Estimated by a model fitted to DFT

We ran estimated r²SCAN+rVV10 on a film of Cs(100) on BaZnOS(010) (remark: this method failed a lab check: work of separation) and found that its work of separation (WoS) is 0.32 J m-2.
When P-4m2 CdZnTe2(100) [zincblende (110)] on Fm-3m NaCl(110) is calculated with estimated r²SCAN+rVV10, the work of separation (WoS) is 0.23 J m-2.
When a film of Cr2AlC(10-10) on Tc(10-10) is calculated with estimated r²SCAN+rVV10, the work of separation (WoS) is 3.11 J m-2.
When a film of Ag(110) on Ba2MgWO6(110) is calculated with estimated r²SCAN+rVV10 (remark: this method failed a lab check: work of separation), the work of separation (WoS) is 0.93 J m-2.